Surrogate-model predictions

[ML-estimated HSE06] C-type Sc2O3, As_O-Mg_Sc complex (remark: shallow levels aren't counted): ε(+4/+2) − E_V = 1.78 eV
[surrogate HSE06] zinc-blende InP, F_P substitutional defect in the first coordination shell of Ge substituting for In: complex binding energy for total charge +2 = 0.13 eV